Calculated results with some random noise added

| Compound | System | Theory | Result |
|---|---|---|---|
| quartz-type GeO2 | interstitial F atoms in the +1 charge state | approximate r2SCAN | migration enthalpy (along [0 0 1]) 0.8 eV |
| alpha-Al2O3 | Zn on the Al sublattice immediately neighbouring C occupying one O site | approximate HSE06 | depth of the +1/-1 level below the CBM 4.94 eV |